Surrogate-model predictions for known or invented materials (not first-principles results).

Calculations on Ru(11-20)/1L MoSSe (S side down) with ML-r2SCAN+rVV10 with HSE06 band edges (remark: this method failed a lab check) yield a barrier height ΦBn of 0.85 eV.
With ML-r2SCAN+rVV10 with HSE06 band edges, we obtain for Cu(100)/1L Bi₂Se₃ (remark: this method failed a lab check) a barrier height ΦBn of -0.80 eV.
With ML-r2SCAN+rVV10 with HSE06 band edges, we obtain for Zn(0001)/1L α-In₂Se₃ (tetrahedral In down) (remark: this method failed a lab check) a barrier height ΦBn of 0.24 eV.
Calculations on Mo(111)/1L Bi₂Se₃ with ML-r2SCAN+rVV10 with HSE06 band edges (remark: this method failed a lab check) yield a barrier height ΦBn of -0.56 eV.
With ML-r2SCAN+rVV10 with HSE06 band edges, we obtain for Ir(100)/1L ZrNCl (remark: this method failed a lab check) a barrier height ΦBn of 0.47 eV.
Calculations on Cu(100)/1L α-In₂Se₃ (octahedral In down) with ML-r2SCAN+rVV10 with HSE06 band edges (remark: this method failed a lab check) yield a barrier height ΦBn of -0.44 eV.
With ML-r2SCAN+rVV10 with HSE06 band edges, we obtain for monolayer ZrNCl on ZrSiS (remark: this method failed a lab check) a barrier height ΦBn of 0.34 eV.
With ML-r2SCAN+rVV10 with HSE06 band edges, we obtain for PtTe/1L h-BN (remark: this method failed a lab check) a barrier height ΦBn of 3.58 eV.
Calculations on Cd(10-10)/1L WS₂ with ML-r2SCAN+rVV10 with HSE06 band edges (remark: this method failed a lab check) yield a barrier height ΦBn of 0.49 eV.
With ML-r2SCAN+rVV10 with HSE06 band edges, we obtain for TaC(100)/1L ZrNCl (remark: this method failed a lab check) a barrier height ΦBn of 0.03 eV.
With ML-r2SCAN+rVV10 with HSE06 band edges, we obtain for monolayer SnSe2 on Sb(0001) (remark: this method failed a lab check) a barrier height ΦBn of 0.13 eV.
With ML-r2SCAN+rVV10 with HSE06 band edges, we obtain for Al(100)/1L GaS (remark: this method failed a lab check) a barrier height ΦBn of 0.84 eV.
With ML-r2SCAN+rVV10 with HSE06 band edges, we obtain for monolayer GaSe on Ta(110) (remark: this method failed a lab check) a barrier height ΦBn of 1.61 eV.
Calculations on Co(10-10)/1L GeS with ML-r2SCAN+rVV10 with HSE06 band edges (remark: this method failed a lab check) yield a barrier height ΦBn of 0.84 eV.
With ML-r2SCAN+rVV10 with HSE06 band edges, we obtain for Au(110)/1L BiOBr (remark: this method failed a lab check) a barrier height ΦBn of -0.28 eV.
With ML-r2SCAN+rVV10 with HSE06 band edges, we obtain for RuAl(110)/1L GaSe (remark: this method failed a lab check) a barrier height ΦBn of 1.00 eV.